According to ML-HSE06 + spin-orbit coupling, In0.625Al0.0625Ga0.3125P/In0.0625Al0.9375Sb on InAs(001) has an estimated energy gap of In$_{0.0625}$Al$_{0.9375}$Sb of 1.35 eV. At the ML-DFT-r2SCAN level, Sc$_{8}$Al$_{4}$Ir$_{3}$Ru (#63) shows an elastic stiffness C11 of 200 GPa.